Estimated by a model fitted to DFT

Formula & Method & Remark & Work of interfacial separation [J/m^2] \\
\hline
CoGa (110) (Pm-3m) deposited on Rb2S (111) (Fm-3m) & estimated r2SCAN+rVV10 & this method failed a lab check: work of separation & 0.4 \\
Fm-3m Yb(100) on P-6m2 GaSe(0001) & estimated r2SCAN+rVV10 & this method failed a lab check: work of separation & 1 \\
Ag2BaS2 (0001) (P-3m1) deposited on Pr2O3 (0001) (P-3m1) & estimated r2SCAN+rVV10 & - & 0.8 \\
LiGa (111) (Fd-3m) deposited on Ta (110) (Im-3m) & estimated r2SCAN+rVV10 & - & 2.2 \\
CoSi (110) (P2_13) deposited on TiN (100) (Fm-3m) & estimated r2SCAN+rVV10 & - & 1.7 \\
WSi2 (110) (I4/mmm) deposited on YGa2 (10-11) (P6/mmm) & estimated r2SCAN+rVV10 & - & 2.6 \\
CrSBr (001) (Pmmn) deposited on PtS (110) (P4_2/mmc) & estimated r2SCAN+rVV10 & - & 0.3 \\
Fe3O4 (100) (Fd-3m) deposited on Cu2CdGeSe4 (001) (I-42m) & estimated r2SCAN+rVV10 & this method failed a lab check: work of separation & 0.8 \\
Fe (110) (Im-3m) deposited on LaLuO3 (100) (Pnma) & estimated r2SCAN+rVV10 & this method failed a lab check: work of separation & 1.7 \\
NiSi2 (110) (Fm-3m) deposited on ZrB12 (100) (Fm-3m) & estimated r2SCAN+rVV10 & - & 2.5 \\
P63/mmc TaS2(0001) on R-3m CuGaO2(11-20) & estimated r2SCAN+rVV10 & this method failed a lab check: work of separation & 0.7 \\
Si (111) (Fd-3m) deposited on BiO2 (111) (C2/c) & estimated r2SCAN+rVV10 & - & 5.3 \\
KHoS2 (10-14) (R-3m) deposited on PbO (100) (Pbcm) & estimated r2SCAN+rVV10 & - & 0.4 \\
TaAs2 (10-1) (C2/m) deposited on TlI (001) (Cmcm) & estimated r2SCAN+rVV10 & this method failed a lab check: work of separation & 0.4 \\
NiSb (0001) (P6_3/mmc) deposited on Ni3Sn4 (20-1) (C2/m) & estimated r2SCAN+rVV10 & - & 2.9 \\
Tb (0001) (P6_3/mmc) deposited on Ni3Sn4 (20-1) (C2/m) & estimated r2SCAN+rVV10 & - & 3.1 \\
Ir2P (100) (Fm-3m) deposited on GaP (110) (F-43m) & estimated r2SCAN+rVV10 & this method failed a lab check: work of separation & 4.2 \\
SrZnF4 (112) (I4_1/a) deposited on CaCO3 (10-14) (R-3c) & estimated r2SCAN+rVV10 & - & 0.8 \\
NbAs (103) (I4_1md) deposited on MgTa2O6 (100) (P4_2/mnm) & estimated r2SCAN+rVV10 & this method failed a lab check: work of separation & 0.5 \\
Fm-3m HgPo(110) on Ama2 Sr2GeSe4(100) & estimated r2SCAN+rVV10 & this method failed a lab check: work of separation & 0.7 \\
NbRu (101) (P4/mmm) deposited on Mo3Si (100) (Pm-3n) & estimated r2SCAN+rVV10 & - & 4.5 \\
K2S (111) (Fm-3m) deposited on BaTe3 (101) (P-42_1m) & estimated r2SCAN+rVV10 & - & 0.3 \\
Zr3Te (110) (I-4) deposited on VNi3 (101) (I4/mmm) & estimated r2SCAN+rVV10 & - & 4.9 \\
Dy2O3 (110) (Ia-3) deposited on LaAlO3 (10-14) (R-3c) & estimated r2SCAN+rVV10 & - & 2.2 \\
I4/mmm NbGa3(001) on Pmn21 Cu2MgSiS4(010) & estimated r2SCAN+rVV10 & this method failed a lab check: work of separation & 1.1 \\
CoB (110) (Pnma) deposited on ZrW2 (100) (Fd-3m) & estimated r2SCAN+rVV10 & - & 5.4 \\
Co2B (211) (I4/mcm) deposited on BaAg5 (11-21) (P6/mmm) & estimated r2SCAN+rVV10 & - & 2.3 \\
I4/mcm Cr5B3(001) on I4/mmm In(110) & estimated r2SCAN+rVV10 & - & 3.2 \\
P63/mmc MnAs(10-10) on Fd-3m Co3O4(100) & estimated r2SCAN+rVV10 & this method failed a lab check: work of separation & 2.4 \\
Zr2Si (001) (I4/mcm) deposited on Ir3Si (101) (I4/mcm) & estimated r2SCAN+rVV10 & - & 5.3 \\
NbSb2 (20-1) (C2/m) deposited on Dy2O3 (110) (Ia-3) & estimated r2SCAN+rVV10 & this method failed a lab check: work of separation & 0.7 \\
SiTe2 (01-11) (P-3m1) deposited on Sb (0001) (R-3m) & estimated r2SCAN+rVV10 & - & 0.2 \\